To the reader: each result here is what a machine-learned model estimates the named functional would give, not a calculation or measurement. Some random noise has been added.

With estimated HSE06, the binding energy for a pair of adjacent defects in monolayer MoTe2 comprising the Bi_Mo substitutional defect and an adsorbed Ni atom (remark: all defects neutral) is about 1.4 eV.
The binding energy (cost of moving the two defects far apart, all species neutral) obtained with estimated HSE06 for the B_Ti substitutional defect and Sb on the Sr sublattice on neighbouring sites in SrTiO3 is 3.58 eV.
Method: estimated HSE06; property: neutral complex binding energy; structure: substitutional Co on the Sc site adjacent to Sb on the Sc sublattice in bixbyite Sc2O3; value: about 0.6 eV.
Based on estimated HSE06, the pair dissociation energy (energy needed to split the neutral pair into isolated neutral defects) for the 1NN complex of F on the O sublattice with the Ag_i defect in GeO2 (P3121) is estimated at 0.7 eV.
